Machine-learning estimates for real and hypothetical materials (not first-principles results):

At the ML-r2SCAN+rVV10 level, non-crystalline Si₀.₇₅Y₀.₁₈Mg₀.₀₇O₀.₅₀₂N₀.₈₉₂ (remark: a learned potential made the glass) shows a mean coordination of the cations of 4.47.
According to ML-r2SCAN+rVV10, amorphous Al68Co16Si16 oxynitride with 33% N (remark: a learned potential made the glass) has a mean coordination of the cations of 4.34.